Estimated by a model fitted to DFT

P4$_{2}$/mnm CoGa$_{3}$(111) on R$\bar{3}$m TlBiTe$_{2}$(0001) was studied in ML-predicted r2SCAN+rVV10 (remark: this method failed a lab check: work of separation), where its work of separation equals 0.8 J/m².
Fm-3m Fe3Al(111) on Pbam Ru5Si3(010) was studied in ML-predicted r2SCAN+rVV10, where its work of separation equals 4.42 J/m².